Calculated results with some random noise added

According to approximate HSE06, the V_O-V_Zn pair in wurtzite ZnO has a pair binding energy at total charge +1 of 1.92 eV.
According to approximate HSE06, the Ge-on-Al substitution in the first coordination shell of Ge occupying one Al site in α-Al2O3 in R-3c has a stabilization energy of the pair in Ge_Al(+1) + Ge_Al(+1) → Ge_Al–Ge_Al(+2) of -0.86 eV.
According to approximate HSE06, a Li_Al substitution next to a titanium atom occupying an aluminum site in wurtzite AlN in P63mc has a complex binding energy with E_F at mid-gap of 1.15 eV.
At the approximate HSE06 level, S on C's site next to a vacancy of C in 4H-SiC in P63mc shows a neutral complex dissociation energy of 3.49 eV.
According to approximate HSE06, the P_Si-H_i pair in SiGe, ordered as zinc blende (the real alloy is random) (remark: P_Si–H_i(+2) can rearrange into a lower defect; P_Si(+1) can rearrange into a lower defect) has a binding energy (positive if they attract) (P_Si(+1) + H_i(+1) → P_Si–H_i(+2)) of -0.73 eV.
At the approximate HSE06 level, a Hf_Y substitution paired with an O_i interstitial in C-type Y2O3 shows an energy released by the reaction Hf_Y(0) + O_i(-2) → Hf_Y–O_i(-2) of 0.25 eV.
At the approximate HSE06 level, the first-neighbour pair formed by substitutional Zr on the La site and a single Y atom replacing La in hexagonal La2O3 shows a binding energy of the pair in charge state +1 of 0.48 eV.
According to approximate HSE06, a single Cl atom replacing Te and one Cl atom in place of a host Te atom on neighbouring sites in zinc-blende CdTe in F-43m (remark: the host may rearrange around Cl_Te–Cl_Te(0)) has a complex binding energy, Cl_Te(+1) + Cl_Te(+1) + 2 e⁻ → Cl_Te–Cl_Te(0) of 0.57 eV.
At the approximate HSE06 level, the Cl_Se-Re_W complex in bulk 2H-WSe2 (remark: the donor level of Re_W is probably too deep) shows a binding energy with pair and constituents neutral of 0.83 eV.
At the approximate HSE06 level, a gallium atom occupying a magnesium site next to sodium in place of one magnesium atom in MgO in Fm-3m shows a binding energy when E_F lies at the valence band's top of 0.15 eV.
According to approximate HSE06, a complex of a vacancy on the Zr sublattice and the Nb_Zr substitutional defect at nearest-neighbour separation in monoclinic ZrO2 (remark: the host may rearrange around Nb_Zr–v_Zr(+1); the host may rearrange around v_Zr(0); v_Zr can rearrange into a lower defect) has an association energy for Nb_Zr(+1) + v_Zr(0) → Nb_Zr–v_Zr(+1) of -0.04 eV.
According to approximate HSE06, gold substituting for silicon next to nitrogen at a silicon site in diamond cubic Si in Fd-3m has a binding energy with the Fermi level at the conduction band's bottom of 1.22 eV.
According to approximate HSE06, Al on Si's site next to N on O's site in Si2N2O in Cmc21 has a binding energy (positive if they attract) (Fermi level at the valence band's top) of -0.01 eV.
At the approximate HSE06 level, the O vacancy beside a Mg atom occupying a Ga site in β-Ga2O3 in C2/m shows a binding energy for all-neutral constituents of 2.17 eV.
According to approximate HSE06, a complex of substitutional Ge on the C sublattice and interstitial C in diamond has a charge-conserving binding energy for Ge_C(0) + C_i(-1) → Ge_C–C_i(-1) of 2.92 eV.
According to approximate HSE06, Ga substituting for Si with substitutional C on the Si site as its nearest neighbour in α-quartz SiO2 in P3221 (remark: the host may rearrange around C_Si–Ga_Si(+1)) has a reaction energy gain for C_Si(+1) + Ga_Si(0) → C_Si–Ga_Si(+1) of 0.77 eV.
At the approximate HSE06 level, N on O's site next to Y on Hf's site in polar orthorhombic HfO2 shows a charge-neutral pair binding energy of 1.7 eV.
At the approximate HSE06 level, one O atom in place of a host P atom as a nearest neighbour of the Mg-on-In substitution in zinc-blende InP shows a binding energy when E_F lies at the conduction band's bottom of 0.73 eV.
At the approximate HSE06 level, Cd at a site normally held by Ga next to the Be interstitial in wurtzite GaN in P63mc shows a binding energy (positive if they attract) (Fermi level at the conduction band's bottom) of 1.53 eV.
According to approximate HSE06, the Te_P-V_Ga complex in zinc-blende GaP (remark: v_Ga can rearrange into a lower defect) has a binding energy in the neutral charge state of 3.18 eV.
At the approximate HSE06 level, an extra H atom between lattice sites immediately neighbouring the W-on-Mo substitution in molybdenite (MoS2) in P63/mmc shows a binding energy (positive if they attract) (Fermi level at the conduction band's bottom) of 0.19 eV.
At the approximate HSE06 level, a nearest-neighbor pair of a C_B substitution and Be replacing a B atom in BN in F-43m shows a charge-neutral pair binding energy of 6.55 eV.
At the approximate HSE06 level, Si occupying one Ge site paired with Ga at a site normally held by Ge at nearest-neighbour distance in diamond-cubic Ge in Fd-3m shows a complex binding energy with E_F at mid-gap of 0.16 eV.